Estimates, from a fitted model

Among its properties, Al5 As13 In8 has an ML-estimated C11 of 100 GPa.
Among its properties, Pd0.29Co0.71 has an ML-estimated C11 of 240 GPa.
Among its properties, Fe3.3Sn0.9Ga0.1 has an ML-estimated C11 of 170 GPa.